Machine-learning estimates, not calculations

- 3C-carborundum (F-43m), vacancy-assisted diffusion of substitutional strontium on carbon sites, charge state +2: ML-predicted hybrid DFT (HSE06) migration barrier 5.33 eV